Predictions of a model fitted to DFT for known or invented materials

## Rb4Li8Al3BO12 in R3m, no. 160
ML-r²SCAN results
ionic contribution to the dielectric constant: 5.4